formula; method; remark; unrelaxed work of separation [J/m²]
Zn3Ti on amorphous HfO2; ML-r²SCAN; a learned potential made the glass; 1.88
crystalline Ca3Ta electrode on a-HfO2, interfacial oxygen 2 nm⁻²; ML-r²SCAN; a learned potential made the glass; 3.35
BeSr on amorphous HfSiO4; ML-r²SCAN; a learned potential made the glass; 2.49
crystalline Ag3Ti electrode on a-ZrO2; ML-r²SCAN; a learned potential made the glass; 2.33
Ru3Ca electrode on a-Al2O3, interfacial oxygen 4.5 nm⁻²; ML-r²SCAN; a learned potential made the glass; 2.36
LuHf electrode on a-HfO2; ML-r²SCAN; a learned potential made the glass; 3.93
largely disordered CuCd electrode on a-Al2O3; ML-r²SCAN; a learned potential made the glass; 0.73
crystalline Sc3Pb electrode on a-Al2O3, interfacial oxygen 2 nm⁻²; ML-r²SCAN; a learned potential made the glass; 3.58
Al3Si electrode on a-SiO2; ML-r²SCAN; a learned potential made the glass; 0.98
largely disordered Ni3Hf electrode on a-HfSiO4, interfacial oxygen 7 nm⁻²; ML-r²SCAN; a learned potential made the glass; 2.41
crystalline PtTa electrode on a-HfSiO4, interfacial oxygen 7 nm⁻²; ML-r²SCAN; a learned potential made the glass; 1.60
crystalline NiVN2 electrode on a-Al2O3; ML-r²SCAN; a learned potential made the glass; 1.25
crystalline Nb3Mo electrode on a-Al2O3; ML-r²SCAN; a learned potential made the glass; 2.82
crystalline BaNbN2 electrode on a-ZrO2, interfacial oxygen 7 nm⁻²; ML-r²SCAN; a learned potential made the glass; 3.42
crystalline Zr3ScN4 electrode on a-HfSiO4; ML-r²SCAN; a learned potential made the glass; 1.43
crystalline Tc3Al electrode on a-ZrO2; ML-r²SCAN; a learned potential made the glass; 2.18
Ru3Cr electrode on a-HfO2; ML-r²SCAN; a learned potential made the glass; 2.24
crystalline ScTaN2 electrode on a-HfSiO4; ML-r²SCAN; a learned potential made the glass; 1.28
crystalline Ru3Ni on amorphous ZrO2 with 2 O/nm² between them; ML-r²SCAN; a learned potential made the glass; 1.82
Fe electrode on a-HfO2; ML-r²SCAN; a learned potential made the glass; 2.38
largely disordered Sc3Ir electrode on a-HfO2; ML-r²SCAN; a learned potential made the glass; 4.24
crystalline Ru3Pd electrode on a-Al2O3; ML-r²SCAN; a learned potential made the glass; 1.27
Fe3W on amorphous ZrO2; ML-r²SCAN; a learned potential made the glass; 2.62
largely disordered AlHf on amorphous Al2O3 with 4.5 O/nm² between them; ML-r²SCAN; a learned potential made the glass; 2.62